Surrogate-model predictions

When interstitial Cu next to interstitial F in monoclinic HfO2 (P21/c) is calculated with estimated HSE06 (remark: shallow levels aren't counted), the transition level above valence band (+2/+1) is 0.99 eV.
When Li on Si's site next to Ti on Si's site in β-Si3N4 is calculated with ML-predicted HSE06 (remark: shallow levels aren't counted), the transition level above valence band (+1/0) is 0.27 eV.
When a complex of a Li atom occupying a Si site and Sb replacing a Si atom in α-quartz SiO2 is calculated with ML-estimated HSE06 (remark: shallow levels aren't counted), the (+2/+1) level measured from the valence band maximum is 0.53 eV.
When a nearest-neighbor pair of C on the O site and Be replacing an Al atom in alpha-Al2O3 is calculated with ML-HSE06 (remark: shallow levels aren't counted), the E(+1/-1) − E_VBM is 3.7 eV.
When a complex of a single Zr atom replacing B and I at a site normally held by N at nearest-neighbour separation in h-BN is calculated with surrogate HSE06 (remark: shallow levels aren't counted), the thermodynamic +3/+1 level above the valence band is 1.83 eV.
When the O_Ti-Cr_i pair in rutile TiO2 is calculated with ML-HSE06 (remark: shallow levels aren't counted), the energy of the +5/+4 transition above the valence band top is 0.52 eV.
When a complex of N at an O site and Sr substituting for Ge in rutile GeO2 is calculated with ML-predicted HSE06 (remark: shallow levels aren't counted), the thermodynamic +1/0 level above the valence band is 1.56 eV.
When tin substituting for aluminum next to a vacancy on the oxygen site in rhombohedral perovskite LaAlO3 is calculated with surrogate HSE06 (remark: shallow levels aren't counted), the E(+3/+1) − E_VBM is 2.84 eV.
When Be substituting for Si next to Sc on the Si site in 3C-SiC is calculated with estimated HSE06 (remark: shallow levels aren't counted), the ε(-2/-3) above the valence band maximum is 2.03 eV.
When the Li_Zr-Re_Zr complex in Hf0.5Zr0.5O2 in hafnia's polar orthorhombic form, with Hf and Zr in alternate (001) planes is calculated with surrogate HSE06 (remark: shallow levels aren't counted), the thermodynamic -4/-5 level above the valence band is 5.32 eV.
When a single Br atom replacing O as a nearest neighbour of an extra Cr atom between lattice sites in rutile SnO2 is calculated with surrogate HSE06 (remark: shallow levels aren't counted), the transition level for +2/+1 relative to the VBM is 2.19 eV.
When Ba on Zr's site next to W on Zr's site in monoclinic ZrO2 is calculated with estimated HSE06 (remark: shallow levels aren't counted), the E(0/-1) − E_VBM is 3.44 eV.
We ran estimated HSE06 on the nearest-neighbour configuration of F substituting for Te and a single Si atom replacing Zn in zinc-blende ZnTe (remark: shallow levels aren't counted) and found that its location of ε(+1/-1) above the valence band edge is 1.65 eV.
We ran ML-predicted HSE06 on the Ta_Ga-Zr_Ga pair in beta-Ga2O3 (C2/m) (remark: shallow levels aren't counted) and found that its +3/+2 level, VBM-referenced is 2.97 eV.
When the As-on-O substitution paired with Zr occupying one Ti site at nearest-neighbour distance in antiferrodistortive SrTiO3 is calculated with ML-HSE06 (remark: shallow levels aren't counted), the thermodynamic charge transition level (+7/+5) from the valence band is 0.81 eV.
We ran ML-predicted hybrid DFT (HSE06) on silver at the yttrium position next to vanadium in an interstitial position in cubic Y2O3 (Ia-3, #206) (remark: shallow levels aren't counted) and found that its charge-state transition level (0/+1) referenced to the VBM is 3.09 eV.
We ran surrogate HSE06 on interstitial Cr as a nearest neighbour of an extra Mn atom between lattice sites in wurtzite GaN (remark: shallow levels aren't counted) and found that its ε(+2/+1) above the valence band maximum is 1.75 eV.
We ran surrogate HSE06 on the 1NN complex of the In-on-W substitution with a single Cl atom replacing S in bulk 2H-WS2 (remark: shallow levels aren't counted) and found that its (0/-1) level measured from the valence band maximum is 0.03 eV.
When C at a Si site paired with an extra, interstitial Si atom in silicon is calculated with estimated HSE06 (remark: shallow levels aren't counted), the 0/-1 level relative to the VBM is 1.02 eV.
When a Cu_In substitution paired with Ga in place of one In atom in bixbyite In2O3 is calculated with estimated HSE06 (remark: shallow levels aren't counted), the location of ε(0/-1) above the valence band edge is 1.33 eV.